Output of a DFT surrogate for possibly hypothetical materials (not simulated directly):

Within ML-r2SCAN, Sc6CoSe2 (P-62m) is found to have an elastic shear modulus of 42.7 GPa.
Within ML-HSE06 with spin-orbit coupling where it matters, averaged at 300 K, over all directions, RbAt (Pm-3m) is found to have an average hole effective mass (HSE06) of 0.83 m_0.
Mo2F (P-3m1) was studied in ML-r2SCAN, where its incompressibility equals 112 GPa.
Within ML-r2SCAN, the AuCu3–diamond(111) interface is found to have a specific interface energy γ_i of 3.90 J/m2.
Within ML-r2SCAN, the (100) face of PrRh2Co4 (P42/mnm) is found to have a work function φ of 3.46 eV.
The (210) face of Ni6MnSe8 (Fm-3m) was studied in ML-r2SCAN, where its surface energy per unit area equals 0.61 J/m2.
a film of Ta3Ir on a-Al2O3 was studied in ML-r2SCAN (remark: a learned potential made the glass; this method failed a lab check), where its effective work function equals 3.94 eV.
a-Zr0.6Dy0.4O1.54N0.17 on top of silicon was studied in ML-r2SCAN with hybrid band edges (remark: a learned potential made the glass; this method failed a lab check; 4f levels left out), where its CBO (barrier for electrons) equals 1.25 eV.
1L-MoTe2 in contact with zirconium nitride (100) was studied in ML-r2SCAN+rVV10, where its ideal work of separation (unrelaxed) equals 1.23 J/m2.
Within ML-r2SCAN, CsK3LaIn2Ni2 (P-3m1) is found to have a formation enthalpy of -0.08 eV/atom.
Within ML-r2SCAN, the (10-10) face of Sc3SnN2 (P63/mmc) is found to have a work function φ of 3.10 eV.
Cl on O's site in BeWO4 (I41/amd) was studied in ML-HSE06 (remark: further charges may be stable), where its transition level ε(+1/0) measured from the VBM equals 3.21 eV.
Within ML-r2SCAN, a film of Ag3Ir on a-ZrO2 (remark: a learned potential made the glass) is found to have a work of separation W_sep without relaxation of 0.59 J/m2.
Within ML-r2SCAN, Pb8ZnGa2 (Immm) is found to have an ω_p of 5.32 eV.
SrScSn4N7 (P63mc) was studied in ML-r2SCAN, where its average electron effective mass equals 0.201 m_0.
Within ML-r2SCAN, a film of Au3Pb on a-Al2O3 (remark: a learned potential made the glass; this method failed a lab check) is found to have an effective work function of 4.33 eV.